Surrogate-model predictions

Compound  System  Theory  Remark  +3/+2 level, VBM-referenced [eV]
β-Ga2O3  Ti-on-Ga substitution next to a single Be interstitial  ML-estimated HSE06  shallow levels aren't counted  2.74